Predictions of a model fitted to DFT (not simulated directly)

At the ML-r2SCAN with HSE06 band edges level, hydrogen on the carbon site (H_C) in C15H18N2O4 (space group P-1) (in the growth that favours it most) (remark: further charges may be stable) shows an E_form (EF at midgap) of 1.12 eV.
According to ML-DFT (r2SCAN), La2IrCuGe4 (space group Amm2) has a compression modulus of 102 GPa.
According to ML-r2SCAN+rVV10, titanium(0001) on a Ta-ended ditantalum nitride (0001) substrate (remark: this method failed a lab check) has an interfacial cleavage energy of 5.23 J m-2.
At the ML-DFT (r2SCAN) level, SrCaNi3 (space group P-3m1) shows a predicted electronic band gap of 0.00 eV.